# Surrogate-model predictions for possibly hypothetical materials (not simulated directly)

crystal  theory  remark  electron barrier [eV]
cubic Ni3Ge(100)/tetragonal InGaAs2(100) [zincblende (110)]  ML-r²SCAN+rVV10 with HSE06 band edges  this method failed a lab check  -0.09